Within ML-DFT-r2SCAN, SrSiYOx glass (Sr:Si:Y = 61:29:10) (remark: a learned potential made the glass) is found to have an E_form of -3.22 eV atom⁻¹.
Ba3Li4ZnInAs5 (P-4m2, #115) was studied in ML-r2SCAN+rVV10, where its incompressibility equals 45.9 GPa.
A neutral Na vacancy defect in NaCuS2 (C2/m, #12) (sodium chemical potential at its upper limit) was studied in ML-r2SCAN+rVV10, where its energy of formation equals 3.16 eV.
Within ML-r2SCAN+rVV10 with HSE06 band edges, W(110) on LiAlO2(100) (γ-LiAlO2 structure) is found to have a Schottky barrier Φ_n of 2.28 eV.
Within ML-r2SCAN+rVV10 with HSE06 band edges, CuZn(110) on CaTiO3(001) (orthorhombic perovskite structure) is found to have a Schottky barrier Φ_n of 0.27 eV.
CaVO(AsO4) (P2_12_12_1, #19) (T/K = 300) was studied in ML-DFT-r2SCAN, where its isotopically pure κ_ph equals 1.96 W m-1 K-1.
Within ML-DFT-r2SCAN, Ba4SnS5 (R-3m, #166) is found to have an ε_∞ (r2SCAN) of 5.57.
Within ML-DFT-r2SCAN, Mn2Co4Ga (R-3m, #166) is found to have an ω_p of 4.30 eV.
amorphous Al12Se43S45 was studied in ML-r2SCAN+D3 (remark: a learned potential made the glass), where its E_form equals -0.15 eV atom⁻¹.
Within ML-r2SCAN with hybrid band edges, amorphous Ga0.8Nb0.2O1.7 on GaN (remark: a learned potential made the glass; this method failed a lab check) is found to have an electron injection barrier of 1.00 eV.
Hf2NbZn12Ga5Ag3 (P4mm, #99) was studied in ML-DFT-r2SCAN, where its ω_p equals 3.99 eV.
Li10Zn2Ge5Se17 (P2_1/c, #14) was studied in ML-r2SCAN+rVV10, where its conduction-band effective mass equals 0.79 m_0.
Within ML-DFT-r2SCAN, a (122)-oriented surface of Ti2CoSi (Ama2, #40) is found to have an E_surf of 2.07 J m-2.
Within ML-r2SCAN with HSE06 band edges, NbC on GaN(10-10) (remark: this method failed a lab check) is found to have a Schottky barrier Φ_n of 0.70 eV.
The Ta–Zn antisite pair in Zn2TaB6 (Pbam, #55) (charge: 0) was studied in ML-DFT-r2SCAN, where its E_f (close antisite pair) equals 2.07 eV.
Within ML-DFT-r2SCAN, TaGaBiOx glass (Ta:Ga:Bi = 61:23:16) (remark: a learned potential made the glass) is found to have a dielectric constant κ (static) of 17.7.